Surrogate-model predictions

crystal  functional  remark  work of separation [J/m^2]
ZrH2(101) with a Be(0001) overlayer  ML-estimated r²SCAN+rVV10  -  2.72
CuGaS2(110) with a K2Pt(110) overlayer  ML-estimated r²SCAN+rVV10  -  1.09
AgAuF4(100) with a LaCuOS(001) overlayer  ML-estimated r²SCAN+rVV10  -  0.99
Ti2AlN(0001) with a RuAl(111) overlayer  ML-estimated r²SCAN+rVV10  -  5.27
BiInO3(010) with an InSe(0001) (P-6m2) overlayer  ML-estimated r²SCAN+rVV10  -  0.31
SiO2(101) (P41212) with an Al(111) overlayer  ML-estimated r²SCAN+rVV10  this method failed a lab check: work of separation  2.01
Au(111)–Mg-terminated KMgF3(001) interface  ML-estimated r²SCAN+rVV10  this method failed a lab check: a work of adhesion's change between two substrates  0.47
Fm-3m VN(100) on F-43m InSb(100)  ML-estimated r²SCAN+rVV10  this method failed a lab check: work of separation  0.76
cubic GaN(110) with an AlAs(110) overlayer  ML-estimated r²SCAN+rVV10  -  1.83
PrOI(001) with a Cu2GeTe3(010) overlayer  ML-estimated r²SCAN+rVV10  this method failed a lab check: work of separation  0.2
Fm-3m LaH2(111) on Pmmn Cu3Sn(001)  ML-estimated r²SCAN+rVV10  -  1.62
4H SiC(10-10) with a MgSiN2(100) overlayer  ML-estimated r²SCAN+rVV10  -  2.82
Si3Ge(110) [diamond structure (100)] with a NbGa3(001) overlayer  ML-estimated r²SCAN+rVV10  this method failed a lab check: work of separation  2.99
Im-3m Mo(100) on Pm-3m Na3OCl(110)  ML-estimated r²SCAN+rVV10  this method failed a lab check: work of separation  1.48
TaRu(101) with a Mo2N(101) overlayer  ML-estimated r²SCAN+rVV10  -  5.17
cubic LaAlO3(110) with a Ti2GaN(0001) overlayer  ML-estimated r²SCAN+rVV10  this method failed a lab check: work of separation  2.59
Fd-3m PrMg2(100) on Fm-3m Ir(100)  ML-estimated r²SCAN+rVV10  -  4.4
Fm-3m Rb2TeCl6(100) on Fm-3m NaF(100)  ML-estimated r²SCAN+rVV10  -  0.18
Zr5Al3C(0001) with a CuAl2(110) overlayer  ML-estimated r²SCAN+rVV10  -  3.76
trigonal La2O3(0001) with a LaVO4(010) overlayer  ML-estimated r²SCAN+rVV10  -  0.81
AlGaN2(010) [wurtzite (10-10)] with a 6H SiC(10-10) overlayer  ML-estimated r²SCAN+rVV10  -  4.29
LiGa(111) with a MgB2(10-11) overlayer  ML-estimated r²SCAN+rVV10  -  1.41
BP(110) with a Mg(10-11) overlayer  ML-estimated r²SCAN+rVV10  this method failed a lab check: work of separation  1.99
Ccce AuSn4(110) on P4/mmm Sr2Nb5O9(001)  ML-estimated r²SCAN+rVV10  -  0.96